Surrogate-model predictions

compound  functional  remark  work of separation W_sep [J m-2]
tetragonal NbP (103) on orthorhombic MoP2 (111)  surrogate r2SCAN+rVV10  -  1.97
face-centered cubic Au (111) on cubic ZnSe (100)  surrogate r2SCAN+rVV10  this method failed a lab check: work of separation  0.98
hexagonal close-packed Os (0001) on tetragonal Th2N2Te (101)  surrogate r2SCAN+rVV10  this method failed a lab check: work of separation  1.58
cubic TaN (100) on cubic ZnTe (100)  surrogate r2SCAN+rVV10  this method failed a lab check: work of separation  1.16
face-centered cubic Au (100) on tetragonal Ga2Te5 (121)  surrogate r2SCAN+rVV10  this method failed a lab check: work of separation  1.23
AgMg (110) bonded to ZrC (001)  surrogate r2SCAN+rVV10  this method has passed no lab check, and failed one on pairs that react  1.57
Ccce AuSn4(001) on I4/mmm Dy2O2Te(101)  surrogate r2SCAN+rVV10  this method failed a lab check: work of separation  0.77
polar orthorhombic ZrO2 (100) on vacancy-ordered double perovskite Cs2ZrCl6 (100)  surrogate r2SCAN+rVV10  -  0.27
cubic YPt3 (111) on orthorhombic PtSi (011)  surrogate r2SCAN+rVV10  -  3.15
TaN (10-10) (P-62m) on hexagonal Co (10-11)  surrogate r2SCAN+rVV10  -  3.79
monoclinic TaSe3 (10-1) on B1 LaBi (100)  surrogate r2SCAN+rVV10  -  0.55
R32 Ni3S2(10-11) on Fm-3m TaC(100)  surrogate r2SCAN+rVV10  -  1.53
Cu3Au(111) on TaN-ended Ta2N(10−11) (ε-Fe2N structure)  surrogate r2SCAN+rVV10  this method has passed no lab check, and failed one on pairs that react  2.5
P4/mmm FePt(100) on P63mc ZnS(0001)A [4H polytype]  surrogate r2SCAN+rVV10  this method failed a lab check: work of separation  1.32
face-centered cubic Au (110) on hexagonal YSi2 (11-20)  surrogate r2SCAN+rVV10  -  2.24
Pm-3m LaSn3(100) on P-43m Cu3TaS4(100)  surrogate r2SCAN+rVV10  this method failed a lab check: work of separation  1.23
hexagonal Ru7B3 (10-10) on hexagonal Tb (10-10)  surrogate r2SCAN+rVV10  -  4.59
orthorhombic V2B3 (010) on tetragonal Cu2CdSiTe4 (001)  surrogate r2SCAN+rVV10  this method failed a lab check: work of separation  1.95
Pm-3m HoHg(110) on R-3c NaNO3(11-20)  surrogate r2SCAN+rVV10  this method failed a lab check: work of separation  1.76
tetragonal Bi2O2Se (101) on orthorhombic Ag2BaSnS4 (001)  surrogate r2SCAN+rVV10  -  0.38
Fm-3m ThN(100) on P4mm PbTiO3(100)  surrogate r2SCAN+rVV10  this method failed a lab check: work of separation  2.3
P63/mmc PdTe(10-10) on Pnma TiB(101)  surrogate r2SCAN+rVV10  -  3.22
B2 SmRh (110) on cubic SiC2N4 (110)  surrogate r2SCAN+rVV10  this method failed a lab check: work of separation  1.15
orthorhombic Cr3C2 (001) on half-Heusler LiAlGe (110)  surrogate r2SCAN+rVV10  this method failed a lab check: work of separation  2.66
enargite-type Cu3PSe4 (110) on hexagonal AlN (10-10)  surrogate r2SCAN+rVV10  -  0.91
orthorhombic SrSi6N8 (010) on orthorhombic Ca2Si (001)  surrogate r2SCAN+rVV10  -  1.88
cubic RuS2 (100) on tetragonal XeF2 (101)  surrogate r2SCAN+rVV10  -  0.87
CuZn (110) bonded to SnO2 (100)  surrogate r2SCAN+rVV10  this method failed a lab check: a work of adhesion's change between two substrates  1.22
P6/mmm AlB2(0001) on P4/mbm RbAlF4(100)  surrogate r2SCAN+rVV10  this method failed a lab check: work of separation  0.46
hexagonal YGa2 (0001) on cubic Cu3Au (100)  surrogate r2SCAN+rVV10  -  2.81
Fd-3m LaNi2(111) on P63mc CdSe(0001)A  surrogate r2SCAN+rVV10  this method failed a lab check: work of separation  1.86
layered hexagonal MgMoN2 (10-12) on orthorhombic Sr2In2O5 (100)  surrogate r2SCAN+rVV10  -  2.05